Estimates, from a fitted model

For each compound: ML-estimated ionization potential I_p [electron volts]; ML-estimated bulk modulus [GPa]; ML-estimated Debye θ [K]; ML-estimated volume per atom [Å³]; ML-estimated highest zone-centre phonon frequency [cm⁻¹]
lutetium tribromide (LuBr<sub>3</sub>): 7.8, 18, 136, 33, 209
CaAgSeF: 5.5, 64, 274, 18.5, 304
Ge<sub>2</sub>SeO: 5.5, 30, 223, 21, 604
C2/c Nd2Tl2S7: 5.2, 40, 209, 25, 393
Rb<sub>5</sub>Cd<sub>2</sub>Sb<sub>5</sub>F: 3.2, 21, 149, 36, 209
CrSiSe3: 5.6, 42, 262, 22, 563
ZrS<sub>1.4</sub>Se<sub>0.6</sub> (P-3m1, #164): 6.6, 38, 254, 23, 328
scandium(III) bromide (ScBr<sub>3</sub>): 7.7, 15, 165, 30, 283